compound  theory  electron barrier [eV]
Au(111) on MgGa2O4(001) (spinel structure)  ML-r²SCAN+rVV10 with HSE06 band edges  2.3
V(110) on Li-ended LiAlO2(101) (γ-LiAlO2 structure)  ML-r²SCAN+rVV10 with HSE06 band edges  1.6
CuZn(110)/YVO<sub>4</sub>(100)  ML-r²SCAN+rVV10 with HSE06 band edges  0.4
Cu<sub>3</sub>Au(111)/LaScO<sub>3</sub>(100)  ML-r²SCAN+rVV10 with HSE06 band edges  2.6
Fe(110) on NaF(001) (rock salt structure)  ML-r²SCAN+rVV10 with HSE06 band edges  3.4
Ru(0001)/rutile-type TiO<sub>2</sub>(110)  ML-r²SCAN+rVV10 with HSE06 band edges  0.5
V(110) on BN(0001) (layered boron nitride structure)  ML-r²SCAN+rVV10 with HSE06 band edges  2.7
Nb(110) on Sc2Si2O7(111) (thortveitite structure)  ML-r²SCAN+rVV10 with HSE06 band edges  1.8
Os(0001)/CaCO<sub>3</sub>(10−14)  ML-r²SCAN+rVV10 with HSE06 band edges  3.9
Ru(0001) on Ga2O3(0001) (corundum structure)  ML-r²SCAN+rVV10 with HSE06 band edges  1.8
W(110)/GaPO<sub>4</sub>(01−12)  ML-r²SCAN+rVV10 with HSE06 band edges  2.5
Zn(0001)/LaInO<sub>3</sub>(001)  ML-r²SCAN+rVV10 with HSE06 band edges  1.4
La(111)/Li<sub>3</sub>PO<sub>4</sub>(010)  ML-r²SCAN+rVV10 with HSE06 band edges  2.8
CuAu(101)/corundum-type Al<sub>2</sub>O<sub>3</sub>(11−20)  ML-r²SCAN+rVV10 with HSE06 band edges  3.5
Ni(001)/4H-type SiC(11−20)  ML-r²SCAN+rVV10 with HSE06 band edges  1.6
TiN(001)/ZrO2-terminated BaZrO<sub>3</sub>(001)  ML-r²SCAN+rVV10 with HSE06 band edges  0.7